{"formula": "potassium hexahydroxoplumbate(IV) (K₂Pb(OH)₆)", "sg": "R3̄", "xc": "ML-r2SCAN+rVV10 shifted to the HSE06 gap", "n_c(589 nm)": 1.74}
{"formula": "C₃H₁₀F₂N₂Cd", "sg": "Pbcm", "xc": "ML-r2SCAN+rVV10 shifted to the HSE06 gap", "n_c(589 nm)": 1.58}
{"formula": "BaCa₂Se₃", "sg": "P3̄m1", "xc": "ML-r2SCAN+rVV10 shifted to the HSE06 gap", "n_c(589 nm)": 2.36}
{"formula": "BaNa₆Te₇Pd₄", "sg": "Cmc2₁", "xc": "ML-r2SCAN+rVV10 shifted to the HSE06 gap", "n_c(589 nm)": 2.81}
{"formula": "CaMg₂As₂", "sg": "P3̄m1", "xc": "ML-r2SCAN+rVV10 shifted to the HSE06 gap", "n_c(589 nm)": 3.17}
{"formula": "ordered TiPtGe₀.₅Si₀.₅", "sg": "Pm", "xc": "ML-r2SCAN shifted to the HSE06 gap", "n_c(589 nm)": 5.00}
{"formula": "rubidium tantalate (RbTaO₃)", "sg": "P4mm", "xc": "ML-r2SCAN shifted to the HSE06 gap", "n_c(589 nm)": 2.02}
{"formula": "BaGe4WO9", "sg": "P21/c", "xc": "ML-r2SCAN shifted to the HSE06 gap", "n_c(589 nm)": 2.12}
{"formula": "CsNaO", "sg": "P4/nmm", "xc": "ML-r2SCAN+rVV10 shifted to the HSE06 gap", "n_c(589 nm)": 1.92}
{"formula": "ordered RbCdI₀.₅Cl₂.₅", "sg": "Aem2", "xc": "ML-r2SCAN shifted to the HSE06 gap + spin-orbit coupling", "n_c(589 nm)": 1.90}
{"formula": "ordered LiIn₀.₅Ga₀.₅SO", "sg": "P1̄", "xc": "ML-r2SCAN+rVV10 shifted to the HSE06 gap", "n_c(589 nm)": 2.08}
{"formula": "ScAgZnF6", "sg": "P-31m", "xc": "ML-r2SCAN shifted to the HSE06 gap", "n_c(589 nm)": 1.52}
{"formula": "K₂SiAs₂", "sg": "Ibam", "xc": "ML-r2SCAN+rVV10 shifted to the HSE06 gap", "n_c(589 nm)": 3.07}
{"formula": "W₂MoTe₂Se₄", "sg": "P3m1", "xc": "ML-r2SCAN shifted to the HSE06 gap + spin-orbit coupling", "n_c(589 nm)": 3.44}
{"formula": "BVO₄", "sg": "I4₁/amd", "xc": "ML-r2SCAN shifted to the HSE06 gap", "n_c(589 nm)": 2.52}
{"formula": "KTmCr₂O₈", "sg": "P3̄m1", "xc": "ML-r2SCAN shifted to the HSE06 gap", "n_c(589 nm)": 1.98}
{"formula": "Cs₂Li₃FeO₄", "sg": "Pnnm", "xc": "ML-r2SCAN+U shifted to the HSE06 gap", "n_c(589 nm)": 1.83}
{"formula": "Li₄Sr₂ZrAs₄", "sg": "Immm", "xc": "ML-r2SCAN shifted to the HSE06 gap", "n_c(589 nm)": 3.55}
{"formula": "Tl₂Zn₂GeO₇", "sg": "P6₃/mmc", "xc": "ML-r2SCAN shifted to the HSE06 gap", "n_c(589 nm)": 2.29}
{"formula": "Nd₃ScO₆", "sg": "R3̄", "xc": "ML-r2SCAN shifted to the HSE06 gap", "n_c(589 nm)": 1.97}
{"formula": "Bi2SnS4", "sg": "Pnma", "xc": "ML-r2SCAN shifted to the HSE06 gap + spin-orbit coupling", "n_c(589 nm)": 4.72}
{"formula": "Sr₁₃Ru₂Pb₂Cl₂O₁₉", "sg": "P1̄", "xc": "ML-r2SCAN shifted to the HSE06 gap", "n_c(589 nm)": 2.12}
{"formula": "BaZnFeO₆", "sg": "P312", "xc": "ML-r2SCAN shifted to the HSE06 gap", "n_c(589 nm)": 2.87}
{"formula": "Sn₂P₂Te₅", "sg": "P3̄m1", "xc": "ML-r2SCAN+rVV10 shifted to the HSE06 gap", "n_c(589 nm)": 4.83}
{"formula": "Ba₃NiP₂", "sg": "Pnma", "xc": "ML-r2SCAN shifted to the HSE06 gap + spin-orbit coupling", "n_c(589 nm)": 3.41}
{"formula": "MgW₂Nb₂S₈", "sg": "Imm2", "xc": "ML-r2SCAN shifted to the HSE06 gap", "n_c(589 nm)": 3.47}
{"formula": "Na₃AgI₄", "sg": "I4̄2m", "xc": "ML-r2SCAN+rVV10 shifted to the HSE06 gap", "n_c(589 nm)": 1.86}
{"formula": "LaPbAsO₆", "sg": "P312", "xc": "ML-r2SCAN shifted to the HSE06 gap", "n_c(589 nm)": 2.02}
{"formula": "RbSnN", "sg": "P6₃mc", "xc": "ML-r2SCAN+rVV10 shifted to the HSE06 gap", "n_c(589 nm)": 2.58}
{"formula": "TaHTe₂", "sg": "R3m", "xc": "ML-r2SCAN+rVV10 shifted to the HSE06 gap", "n_c(589 nm)": 3.84}
{"formula": "Zn2Cr3Ni2WO16", "sg": "Pmn21", "xc": "ML-r2SCAN+U shifted to the HSE06 gap", "n_c(589 nm)": 2.25}
{"formula": "MnNi(CN)₄", "sg": "Cmcm", "xc": "ML-r2SCAN+rVV10 shifted to the HSE06 gap", "n_c(589 nm)": 2.05}